Estimated by a model fitted to DFT

Formula & Method & Remark & Result \\
\hline
cubic InAs(110) deposited on orthorhombic SrZnO2(001) & ML-estimated r2SCAN+rVV10 & - & separation work 1.29 J m-2 \\
I-4 Ni3P(101) on Im-3m V(110) & ML-estimated r2SCAN+rVV10 & - & separation work 4.74 J m-2 \\
trigonal SrMg2N2(0001) deposited on hexagonal MoTe2(0001) & ML-estimated r2SCAN+rVV10 & - & separation work 0.6 J m-2 \\
NbN(110)–Mg(0001) interface & ML-estimated r2SCAN+rVV10 & this method has passed no lab check, and failed one on pairs that react & ideal work of separation (W_sep) 2.28 J m-2 \\
cubic HfRu(100) deposited on cubic RhSi(100) & ML-estimated r2SCAN+rVV10 & - & separation work 4.43 J m-2 \\
tetragonal TaP(103) deposited on cubic CoSi2(110) & ML-estimated r2SCAN+rVV10 & - & separation work 2.6 J m-2 \\
orthorhombic AlGaN2(010) [wurtzite (10-10)] deposited on rhombohedral RbDyO2(0001) & ML-estimated r2SCAN+rVV10 & - & separation work 0.58 J m-2 \\
P63/mmc Re(0001) on F-43m InP(111)A & ML-estimated r2SCAN+rVV10 & this method failed a lab check: work of separation & separation work 3.26 J m-2 \\